Machine-learning estimates, not calculations

Compound  Functional  Remark  Work of separation [J/m²]
Zr(0001) on V-ended V2AlC(0001) (211 MAX structure)  ML-estimated r2SCAN+rVV10  this method has passed no lab check, and failed one on pairs that react  4.36
Sr(111) on MgWO4(010) (wolframite structure)  ML-estimated r2SCAN+rVV10  this method failed a lab check: a work of adhesion's change between two substrates  1.16
Fd-3m Si(111) on R-3m TlErS2(0001)  ML-estimated r2SCAN+rVV10  -  0.67
Fe4N(111) on top of BaPd(010)  ML-estimated r2SCAN+rVV10  -  1.68
Pr(0001) on top of IrO2(101)  ML-estimated r2SCAN+rVV10  -  4.68
Pb(100) on top of Nb3Te4(10-10)  ML-estimated r2SCAN+rVV10  -  1.03
Pt5Se4(001) on top of CuInSe2(110)  ML-estimated r2SCAN+rVV10  this method failed a lab check: work of separation  0.64
PtTe(0001) on top of NdZn(111)  ML-estimated r2SCAN+rVV10  -  1.99
Ru(10-10) on top of Zr2InN(0001)  ML-estimated r2SCAN+rVV10  -  5.34
Bi(01-12) on top of YGe(111)  ML-estimated r2SCAN+rVV10  -  1.15
Os(0001)–NaF(001) (rock salt type) interface  ML-estimated r2SCAN+rVV10  this method failed a lab check: a work of adhesion's change between two substrates  0.48
RbHoSe2(11-20) on top of Ge(100)  ML-estimated r2SCAN+rVV10  -  0.91